Predictions of a model fitted to DFT for possibly hypothetical materials

a-SiO$_2$-Ta$_2$O$_5$ (25 mol% Ta$_2$O$_5$, balance SiO$_2$)
functional: an ML model of a learned potential
mass per unit volume: 4.07 g/cc

a-S$_{61}$Sb$_{31}$Ga$_8$
functional: an ML model of a learned potential
mass per unit volume: 3.94 g/cc

a-Ta$_2$O$_5$-SiO$_2$-Sc$_2$O$_3$ (33.3 mol% Ta$_2$O$_5$ and 11.6 mol% Sc$_2$O$_3$, balance SiO$_2$)
functional: an ML model of a learned potential
mass per unit volume: 4.80 g/cc

a-Te$_{45}$Se$_{33}$As$_{12}$Si$_{10}$
functional: an ML model of a learned potential
mass per unit volume: 4.66 g/cc

amorphous Si39Sc31Al24Ta6 oxide
functional: an ML model of a learned potential
mass per unit volume: 3.20 g/cc

amorphous As24Ge31S34Se11
functional: an ML model of a learned potential
mass per unit volume: 3.74 g/cc

a-Te$_{65}$Si$_{18}$Se$_{13}$S$_4$
functional: an ML model of a learned potential
mass per unit volume: 4.63 g/cc

amorphous As20Si16Se64
functional: an ML model of a learned potential
mass per unit volume: 3.62 g/cc

amorphous Si20Sb7Te73
functional: an ML model of a learned potential
mass per unit volume: 4.87 g/cc

amorphous As24Te64S12
functional: an ML model of a learned potential
mass per unit volume: 5.25 g/cc

amorphous Si82Sc18 oxynitride with 40% N
functional: an ML model of a learned potential
mass per unit volume: 2.82 g/cc

amorphous As36Si64
functional: an ML model of a learned potential
mass per unit volume: 3.81 g/cc

a-Se$_{53}$Si$_{47}$
functional: an ML model of a learned potential
mass per unit volume: 3.15 g/cc

amorphous Al$_2$O$_3$/Ta$_2$O$_5$-doped SiO$_2$ (16.7 mol% Al$_2$O$_3$ and 6.8 mol% Ta$_2$O$_5$)
functional: an ML model of a learned potential
mass per unit volume: 2.86 g/cc

a-SiO$_2$-La$_2$O$_3$-Al$_2$O$_3$ (13.9 mol% La$_2$O$_3$ and 12.7 mol% Al$_2$O$_3$, balance SiO$_2$)
functional: an ML model of a learned potential
mass per unit volume: 3.30 g/cc

a-Si$_{0.55}$La$_{0.23}$Ta$_{0.22}$O$_{1.1}$N$_{0.59}$
functional: an ML model of a learned potential
mass per unit volume: 5.03 g/cc

a-Sc$_{0.46}$Si$_{0.29}$Mg$_{0.25}$O$_{0.76}$N$_{0.51}$
functional: an ML model of a learned potential
mass per unit volume: 3.39 g/cc

amorphous Al86As9Ta5 oxide
functional: an ML model of a learned potential
mass per unit volume: 3.44 g/cc

a-MgO-SiO$_2$-Y$_2$O$_3$-TiO$_2$ (30.9 mol% SiO$_2$, 20.6 mol% TiO$_2$ and 14.3 mol% Y$_2$O$_3$, balance MgO)
functional: an ML model of a learned potential
mass per unit volume: 3.73 g/cc

a-Si$_{0.57}$Sc$_{0.23}$Ti$_{0.13}$La$_{0.07}$O$_{1.32}$N$_{0.35}$
functional: an ML model of a learned potential
mass per unit volume: 3.26 g/cc

a-Se$_{86}$Sb$_{14}$
functional: an ML model of a learned potential
mass per unit volume: 4.53 g/cc

a-SiO$_2$-MgO-Ta$_2$O$_5$ (22.9 mol% MgO and 4.2 mol% Ta$_2$O$_5$, balance SiO$_2$)
functional: an ML model of a learned potential
mass per unit volume: 2.81 g/cc

a-S$_{71}$Te$_{16}$Si$_{13}$
functional: an ML model of a learned potential
mass per unit volume: 2.60 g/cc

amorphous Si68Ca27Sr5 oxide
functional: an ML model of a learned potential
mass per unit volume: 2.71 g/cc

amorphous Al68Si15Mg11Ti6 oxide
functional: an ML model of a learned potential
mass per unit volume: 2.83 g/cc

a-La$_2$O$_3$-Al$_2$O$_3$ (50 mol% Al$_2$O$_3$, balance La$_2$O$_3$)
functional: an ML model of a learned potential
mass per unit volume: 4.80 g/cc

amorphous Sb84Al16 oxide
functional: an ML model of a learned potential
mass per unit volume: 4.25 g/cc

a-La$_2$O$_3$-SiO$_2$-Al$_2$O$_3$ (40.5 mol% La$_2$O$_3$ and 18.3 mol% Al$_2$O$_3$, balance SiO$_2$)
functional: an ML model of a learned potential
mass per unit volume: 4.74 g/cc

a-Si$_{0.62}$Y$_{0.38}$O$_{1.36}$N$_{0.3}$
functional: an ML model of a learned potential
mass per unit volume: 3.62 g/cc

a-S$_{44}$As$_{43}$Si$_{13}$
functional: an ML model of a learned potential
mass per unit volume: 2.87 g/cc

a-SrO-SiO$_2$ (44 mol% SiO$_2$, balance SrO)
functional: an ML model of a learned potential
mass per unit volume: 3.72 g/cc

amorphous As87La13 oxide
functional: an ML model of a learned potential
mass per unit volume: 3.94 g/cc